According to ML-DFT (r2SCAN), YbZnIn(101̄1) [P6₃/mmc, No. 194] has a directionally averaged tensile surface stress of 0.52 N/m.